These calculated values have been blurred a little, so none is exact

* ZrSiO4 (I41/amd), Cu_int with charge +1, zircon-type: approximate r2SCAN migration barrier (along [0 0 1]) 0.51 eV
* Cu2O, 0 state of diffusing Si interstitials, cuprite: approximate r2SCAN (remark: The search reached its limit of time before it had tried every likely hop, so a lower path is likelier than usual; The lowest form's or the saddle's largest moves, in the smaller cell and then in HSE06, add up to over 0.8 Å, so HSE06's value is less sure) diffusion barrier (in all three dimensions) 2.55 eV